Learned estimates of DFT results for materials that may not exist (not calculations).

A dilute Sc impurity in Ru (P63/mmc) was studied in ML-DFT-r2SCAN, where its enthalpy of dissolution of the solute from its elemental form equals -0.11 eV. Within ML-DFT-r2SCAN, a dilute Sc impurity in Au (Fm-3m) is found to have an enthalpy of dissolution of the solute from its elemental form of -2.52 eV. A dilute Ca impurity in Sn (I41/amd) was studied in ML-DFT-r2SCAN, where its enthalpy of dissolution of the solute from its elemental form equals -1.11 eV. A dilute Ta impurity in body-centered cubic Mo was studied in ML-DFT-r2SCAN, where its enthalpy of dissolution of the solute from its elemental form equals -0.67 eV.